Surrogate-model predictions

| compound | symmetry | system | functional | remark | result |
|---|---|---|---|---|---|
| 4H-SiC | P63mc | nearest-neighbor pair of an extra, interstitial Co atom and Ge on the Si site | ML-HSE06 | shallow levels aren't counted | 0/-1 transition level relative to the CBM (downward) 0.1 eV |
| bixbyite Y2O3 | - | single S atom replacing O and Se occupying one O site on neighbouring sites | ML-predicted HSE06 | - | binding energy (positive if they attract) (S_O(-1) + Se_O(0) → S_O–Se_O(-1)) 0.42 eV |
| wurtzite ZnO | - | Cr interstitial beside Ag replacing a Zn atom | ML-HSE06 | - | binding energy (positive if they attract) (between neutral defects) 2.34 eV |
| wurtzite GaN | - | P substituting for N in the first coordination shell of a single Nb atom replacing Ga | ML-HSE06 | shallow levels aren't counted | transition level above valence band (+2/+1) 2.01 eV |
| hexagonal La$_2$O$_3$ | P$\bar{3}$m1, no. 164 | Zr incorporated on the La sublattice neighboring the vanadium interstitial | surrogate hybrid DFT (HSE06) | shallow levels aren't counted | (2+/+) charge transition level below the CBM 1.32 eV |
| alpha-Al2O3 | R-3c | V_Al vacancy paired with the aluminum vacancy | surrogate HSE06 | shallow levels aren't counted | -2/-3 level relative to the VBM 2.14 eV |
| crystalline InGaZnO4, with Ga and Zn ordered in rows | - | K substituting for Ga next to Y substituting for Zn | estimated HSE06 | shallow levels aren't counted | +2/+1 level relative to the VBM 0.08 eV |
| rutile TiO2 | - | Cu_i-F_i complex | surrogate HSE06 | - | binding energy with pair and constituents neutral 2.74 eV |
| LiTaO3 | - | mobile interstitial Si with charge +4, rhombohedral | ML-HSE06 | - | migration barrier 2.51 eV |
| zircon, ZrSiO4 | - | La on interstitial sites in the +3 charge state | estimated HSE06 | - | activation energy for migration 1.35 eV |
| Si2N2O | - | W atom at an interstitial site in the 0 charge state, orthorhombic | ML-predicted HSE06 | - | migration barrier 0.96 eV |
| β-Ga2O3 | - | Ga_i-O_i pair | estimated HSE06 | - | binding energy of the +3 complex 0.46 eV |
| diamond | - | Bi_C-C_i complex | surrogate HSE06 | - | pair binding energy at total charge -1 3.89 eV |
| CdTe | F-43m | migration of interstitial S, zinc-blende, charge -2 | ML-r2SCAN | - | migration barrier 1.08 eV |
| cubic BN | - | single Ga atom replacing B adjacent to Na occupying one B site | ML-estimated HSE06 | shallow levels aren't counted | -1/-2 charge-state transition energy above the VBM 2.3 eV |
| NiSi2 | - | Ru_Si–V_Si complex, fluorite-type | ML-r2SCAN | - | migration enthalpy 1.98 eV |